Estimates, from a fitted model

Nb0.81Sb0.95CoP0.05 is known to have a room-temperature ML-estimated κ_L of 5.6 W m⁻¹ K⁻¹.

Meanwhile, the ML-estimated lattice part of the thermal conductivity of OsSb2Ga is 4.39 W/(m K).